Within ML-r²SCAN, a neutral Te vacancy in Zn3Cd12Bi2Te15S3 in P3 (Te-rich) is found to have a formation energy of 2.03 eV.
the CaCuTe2(10-2) surface in P2_1/c, monoclinic was studied in ML-r²SCAN, where its ionization potential equals 4.76 eV.
R-3m PdCoO2(01-12) on P63mc AlN(10-10) was studied in ML-r2SCAN+rVV10 with HSE06 band edges (remark: this method failed a lab check), where its electron barrier equals 3.52 eV.
Within ML-r2SCAN+U, V3AgF7 in Cmm2 is found to have a bulk modulus of 80 GPa.
LaY5Sb2O12 in P2_1/m, monoclinic was studied in ML-r2SCAN+rVV10, where its shear modulus equals 52 GPa.
Within ML-r²SCAN, the SnIrZn(210) surface in Pnma, orthorhombic is found to have a work function of 4.52 eV.
Pd8Si2As in C2/m, monoclinic was studied in ML-r²SCAN, where its estimated band gap equals 0.00 eV.
C8H8INO4S in P-1, triclinic was studied in ML-r2SCAN+rVV10, where its estimated band gap equals 3.22 eV.
Within ML-r2SCAN+rVV10, CaAl2O4 in P2_1, monoclinic is found to have an estimated band gap of 5.14 eV.
Within ML-vdW-DF-cx, the Ti5Se(20-1) surface in C2/m, monoclinic is found to have a surface energy of 1.66 J/m2.
The point defect Pd(Al) in CuAl3P2Se2 in P-4m2, tetragonal was studied in ML-r2SCAN with HSE06 band edges (remark: further charges may be stable), where its transition level above valence band (0/-1) equals 0.91 eV.
Within ML-r2SCAN+rVV10, glassy Ta–Ba–Nb–O (19.1 at.% Ta, 6.3 at.% Ba, 5.9 at.% Nb and 68.8 at.% O) (remark: a learned potential made the glass) is found to have a Young's modulus of 70 GPa.
the Ga2AlSbS3(010) surface in Cm, monoclinic was studied in ML-r2SCAN+rVV10, where its ionization potential equals 5.52 eV.
Within ML-r²SCAN, the IrSb(21-30) surface in P6_3/mmc, hexagonal is found to have a work function of 4.83 eV.
Within ML-r²SCAN, Li2Ni2In in P4/mbm, tetragonal is found to have an estimated band gap of 0.00 eV.
K3Rb2P10Os2Au in I4mm, tetragonal was studied in ML-r2SCAN+rVV10, where its hole mass equals 0.93 m_e.